Approximate values from a learned model for real and hypothetical materials (not first-principles results):

ZrRuSi on AlSb(001) by ML-r²SCAN with HSE06 band edges (remark: this method failed a lab check) => electron barrier 0.99 eV
VSi2 on O-terminated diamond(001) by ML-r²SCAN with HSE06 band edges (remark: this method failed a lab check) => electron barrier 3.08 eV
PtSn on Si(111), with segregated Ir by ML-r²SCAN with HSE06 band edges (remark: this method failed a lab check) => electron barrier 0.70 eV
Sr₅Ge₃/O-terminated diamond (111) Schottky junction by ML-r²SCAN with HSE06 band edges (remark: this method failed a lab check) => electron barrier 3.90 eV
PtGa2 on β-Ga2O3(001) by ML-r²SCAN with HSE06 band edges (remark: this method failed a lab check) => electron barrier 0.97 eV
TaIr on AlAs(001) by ML-r²SCAN with HSE06 band edges (remark: this method failed a lab check) => electron barrier 0.81 eV
PtPb₄/SiGe (100) Schottky junction by ML-r²SCAN with HSE06 band edges (remark: this method failed a lab check) => electron barrier 0.81 eV
Zr₅Si₃/diamond (111) Schottky junction by ML-r²SCAN with HSE06 band edges (remark: this method failed a lab check) => electron barrier 4.05 eV
Y/F-terminated diamond (111) Schottky junction by ML-r²SCAN with HSE06 band edges (remark: this method failed a lab check) => electron barrier 0.67 eV
Mo₃Si/4H-SiC (0001̄) Schottky junction by ML-r²SCAN with HSE06 band edges (remark: this method failed a lab check) => electron barrier 1.44 eV
Ag₃Sn/InGaAs₂ (001) Schottky junction by ML-r²SCAN with HSE06 band edges (remark: this method failed a lab check) => electron barrier 0.02 eV
IrSn₂/ZnS (001) Schottky junction by ML-r²SCAN with HSE06 band edges (remark: this method failed a lab check) => electron barrier 1.60 eV
Mg on AlN(000-1) by ML-r²SCAN with HSE06 band edges (remark: this method failed a lab check) => electron barrier 1.75 eV
Nb₃Sb/α-Ga₂O₃ (112̄0) Schottky junction by ML-r²SCAN with HSE06 band edges (remark: this method failed a lab check) => electron barrier 0.45 eV
ScAu on BAs(110) by ML-r²SCAN with HSE06 band edges (remark: this method failed a lab check) => electron barrier 1.44 eV
ZrPd₃/AlGaAs₂ (110) Schottky junction by ML-r²SCAN with HSE06 band edges (remark: this method failed a lab check) => electron barrier 0.87 eV
Ir₂P/AlGaN₂ (101̄0) Schottky junction by ML-r²SCAN with HSE06 band edges (remark: this method failed a lab check) => electron barrier 1.48 eV
ErAs/AlN (101̄0) Schottky junction by ML-r²SCAN with HSE06 band edges (remark: this method failed a lab check; 4f levels left out) => electron barrier 2.59 eV
Ti₂Pd/c-BN (001) Schottky junction by ML-r²SCAN with HSE06 band edges (remark: this method failed a lab check) => electron barrier 3.02 eV
Nb₃Ir/AlGaSb₂ (001) Schottky junction by ML-r²SCAN with HSE06 band edges (remark: this method failed a lab check) => electron barrier 0.54 eV
V3Ir on Ge(001) by ML-r²SCAN with HSE06 band edges (remark: this method failed a lab check) => electron barrier 0.59 eV
TaB₂/N-terminated diamond (100) Schottky junction by ML-r²SCAN with HSE06 band edges (remark: this method failed a lab check) => electron barrier 3.38 eV
ScRu/ZnO (0001̄) Schottky junction by ML-r²SCAN with HSE06 band edges (remark: this method failed a lab check) => electron barrier -0.09 eV
V2C on H-terminated diamond(001) by ML-r²SCAN with HSE06 band edges (remark: this method failed a lab check) => electron barrier 4.78 eV